Estimates from a network trained on simulations for real and hypothetical materials.

- NbAlO3 in P21, migration of the Nb interstitial, ion charge: 2, path: the easiest: ML-r2SCAN on a learned potential's paths migration barrier 1.22 eV
- NiLiO2 in C2/m, migration of the Li vacancy, ion charge: 3, path: the easiest: ML-r2SCAN on a learned potential's paths migration barrier 0.68 eV
- Sr5V3O12F in P63/m, migration of the F interstitial, ion charge: -1, path: the easiest: ML-r2SCAN on a learned potential's paths migration barrier 0.27 eV
- GaInZnTe4 in I-4, migration of the Zn vacancy, ion charge: 2, path: the easiest: ML-HSE06 on a learned potential's paths migration barrier 1.33 eV
- ordered In0.5Al0.5Sb in P-4m2, migration of the Al interstitial, ion charge: 3, path: the easiest: ML-HSE06 on a learned potential's paths migration barrier 0.84 eV
- Ni3SiS5 in Pnma, Ni migration by the vacancy mechanism, charge: 2, path: the easiest: ML-HSE06 on a learned potential's paths migration barrier 0.94 eV
- Sr6ScCrAl6O18 in R-3, migration of the Sr vacancy, ion charge: 2, path: the easiest: ML-HSE06 on a learned potential's paths migration barrier 1.92 eV
- MgSnAs2 in I-42d, Mg migration by the interstitial mechanism, charge: 2, path: the easiest: ML-r2SCAN on a learned potential's paths migration barrier 0.71 eV